Surrogate-model predictions

V3Sn(111) (Pm-3n) grown on Os(0001) (P63/mmc) was studied in ML-estimated r2SCAN+rVV10, where its work of separation per unit area equals 5.65 J/m2.
Within ML-estimated r2SCAN+rVV10, P4132 Ta3Al2C(110) on Pm-3m LaPd3(110) is found to have a work of separation per unit area of 4.41 J/m2.
LaCu2(10-11) (P6/mmm) grown on BeSe(110) (F-43m) was studied in ML-estimated r2SCAN+rVV10 (remark: this method failed a lab check: work of separation), where its work of separation per unit area equals 1.06 J/m2.
ScAl3(110) (Pm-3m) grown on IrO2(110) (P42/mnm) was studied in ML-estimated r2SCAN+rVV10, where its work of separation per unit area equals 4.08 J/m2.
ScGe2(021) (Cmcm) grown on VH2(110) (Fm-3m) was studied in ML-estimated r2SCAN+rVV10, where its work of separation per unit area equals 2.12 J/m2.
Ca2Ta2O7(100) (Fd-3m) grown on LiF(100) (Fm-3m) was studied in ML-estimated r2SCAN+rVV10, where its work of separation per unit area equals 0.3 J/m2.
Within ML-estimated r2SCAN+rVV10, ZrRu(100) (Pm-3m) grown on YB2(10-11) (P6/mmm) is found to have a work of separation per unit area of 3.88 J/m2.
Within ML-estimated r2SCAN+rVV10, VRh3(111) (Pm-3m) grown on BiOCl(001) (P4/nmm) (remark: this method failed a lab check: work of separation) is found to have a work of separation per unit area of 0.75 J/m2.